Read every value below as a machine-learned estimate of what the stated method would give, not as a calculation or measurement. Some random noise has been added.

Property: binding energy (positive if they attract) (between neutral defects); system: a vacancy of Zr next to Mn on Zr's site in HfZrO4 (Pc, an ordered alloy); surrogate DFT-HSE06 value: 1.86 eV.
For the In_Zn–Bi_O center in ZnO, the pairing energy (neutral pair from neutral constituents, > 0 is attractive) expected from surrogate DFT-HSE06 is 1.2 eV.
The surrogate DFT-HSE06 data give the pair binding energy (neutral defects, positive = bound) for a F_i-Fe_i pair in cubic SZn as about 3.2 eV.
Surrogate r2SCAN+rVV10 puts the interfacial work of separation (both surfaces relaxed, impurity retained by the one that binds it more strongly) for the Ta(110)/ZrN(001) (rock salt structure) interface after the addition of 1.1e15 atoms/cm² of F (remark: this method has passed no lab check, and failed one on pairs that react) at 1.79 J m-2.
What does surrogate DFT-HSE06 give for the association energy for neutral defects (energy cost of separating the pair) of Co on Ge's site next to interstitial N in rutile GeO2 (P42/mnm)? about 1.8 eV.
Note on the silver interstitial adjacent to the niobium interstitial (Agᵢ–Nbᵢ) in tetragonal SnO: binding energy (positive if they attract) (between neutral defects) with surrogate DFT-HSE06 is 0.4 eV.
Within surrogate DFT-HSE06, the binding energy of the complex (neutral pair from neutral constituents, isolated defects minus complex) for the S_P–Au_Ga complex in gallium phosphide comes to about 1.5 eV.
